Crystal & Method & Remark & Young's modulus [GPa] \\
\hline
glassy Ta-Hf-Ti-O (cation ratio Ta:Hf:Ti = 65:21:14) & ML-r²SCAN+rVV10 & a learned potential made the glass & 103 \\
amorphous Se44Ge24In22Zn10 oxide & ML-r²SCAN+rVV10 & a learned potential made the glass & 53 \\
glassy molybdenum-germanium-selenium-sulfur (5 at.% Mo, 12 at.% Ge, 64 at.% Se and 19 at.% S) & ML-r²SCAN+rVV10 & a learned potential made the glass & 13.0 \\
amorphous In55Zn34Hf11 oxide & ML-r²SCAN+rVV10 & a learned potential made the glass & 108 \\
glassy (Si0.69Ti0.31)O2 & ML-r²SCAN+rVV10 & a learned potential made the glass & 64 \\
glassy Ti-doped Nb2O5 (15 cation % Ti) & ML-r²SCAN+rVV10 & a learned potential made the glass & 71 \\
amorphous Ge40Te49S11 & ML-r²SCAN+rVV10 & a learned potential made the glass & 24.8 \\
glassy zirconium-arsenic-antimony-selenium (42 at.% Zr, 23 at.% As, 6 at.% Sb and 29 at.% Se) & ML-r²SCAN+rVV10 & a learned potential made the glass & 69 \\
glassy Y-Lu-Ti-O (cation ratio Y:Lu:Ti = 59:29:12) & ML-r²SCAN+rVV10 & a learned potential made the glass & 115 \\
glassy arsenic-antimony-tellurium-sulfur (24 at.% As, 48 at.% Sb, 17 at.% Te and 11 at.% S) & ML-r²SCAN+rVV10 & a learned potential made the glass & 27.7 \\
glassy germanium-tellurium-selenium (48 at.% Ge, 24 at.% Te and 28 at.% Se) & ML-r²SCAN+rVV10 & a learned potential made the glass & 28.6 \\
melt-quenched amorphous cobalt-tantalum-boron (57 at.% Co, 8 at.% Ta and 35 at.% B) & ML-r²SCAN & a learned potential made the glass; the modulus is about 15% above a fully relaxed glass's & 224 \\
amorphous K15Bi7Nb78 & ML-r²SCAN+rVV10 & a learned potential made the glass & 48.1 \\
glassy (Al0.64La0.36)2O3 & ML-r²SCAN+rVV10 & a learned potential made the glass & 102 \\
glassy germanium-tellurium-selenium-sulfur (12 at.% Ge, 65 at.% Te, 8 at.% Se and 15 at.% S) & ML-r²SCAN+rVV10 & a learned potential made the glass & 18.4 \\
amorphous Au86Te14 oxide & ML-r²SCAN+rVV10 & a learned potential made the glass & 51.8 \\